Machine-learning estimates, not calculations

PdHg(101) on HfS₂(0001)
functional: ML-r2SCAN+rVV10
remark: this method failed a lab check: work of separation
work of separation per unit area: 0.6 J/m²

TaAs(001) on InN(101̄0)
functional: ML-r2SCAN+rVV10
remark: this method failed a lab check: work of separation
work of separation per unit area: 2.8 J/m²

Co₂FeGa(111) on AlB2-type YSi₂(112̄0)
functional: ML-r2SCAN+rVV10
work of separation per unit area: 4.2 J/m²

Cc Ga2Se3(010) on Pnma Sb2S3(101)
functional: ML-r2SCAN+rVV10
work of separation per unit area: 0.3 J/m²

Pt₃Sn(111)–MoN(101̄1) interface
functional: ML-r2SCAN+rVV10
remark: this method has passed no lab check, and failed one on pairs that react
interface separation energy: 2.7 J/m²

Mg(101̄0) on cubic TaN(100)
functional: ML-r2SCAN+rVV10
work of separation per unit area: 1.5 J/m²

P21/c Co2Al9(101) on P63mc AlN(0001)A
functional: ML-r2SCAN+rVV10
remark: this method failed a lab check: work of separation
work of separation per unit area: 3.8 J/m²

Mo₂B(101) on NbB(001)
functional: ML-r2SCAN+rVV10
work of separation per unit area: 5.2 J/m²

ScAl₃N₄(010) [wurtzite (11-20)] on CaNb₂O₄(010)
functional: ML-r2SCAN+rVV10
work of separation per unit area: 1.5 J/m²

Fm-3m Cs2TeCl6(110) on F-43m ScNiSb(110)
functional: ML-r2SCAN+rVV10
work of separation per unit area: 1.5 J/m²

Mn₂Au(103) on BaMoO₃(110)
functional: ML-r2SCAN+rVV10
work of separation per unit area: 1.7 J/m²

In(101) on cubic CdSe(111)A
functional: ML-r2SCAN+rVV10
remark: this method failed a lab check: work of separation
work of separation per unit area: 0.7 J/m²

Fm-3m Pd(100) on R-3m LiRhO2(10-14)
functional: ML-r2SCAN+rVV10
remark: this method failed a lab check: work of separation
work of separation per unit area: 1.9 J/m²

Cu₃PSe₄(110) on AlN(101̄0)
functional: ML-r2SCAN+rVV10
work of separation per unit area: 0.9 J/m²

P213 RhSi(110) on Pnma Ca3SiO(001)
functional: ML-r2SCAN+rVV10
remark: this method failed a lab check: work of separation
work of separation per unit area: 2.1 J/m²

AuSn₄(001) on ZrNi₃(101̄0)
functional: ML-r2SCAN+rVV10
work of separation per unit area: 2.7 J/m²